Learned estimates of DFT results

Within ML-r2SCAN, CaGa4S7 (C2/c) is found to have a universal anisotropy index of 0.93.
Ga3Fe4TaCa2 (P-4m2, No. 115) was studied in ML-r2SCAN, where its elastic constant (C33) equals 123 GPa.
VBaO4 (C2/m, No. 12) was studied in ML-r²SCAN + SOC, where its valence spin splitting equals 0.00 meV.
Within ML-r2SCAN, CoNbGeC (P2_1/c, No. 14) is found to have a vibrational free energy (298 K) of 24 meV/atom.